According to ML-r2SCAN+rVV10 with HSE06 band edges, Be(0001) on La-ended La2SiO5(010) (X1 oxyorthosilicate structure) has an electron barrier of 2.6 eV.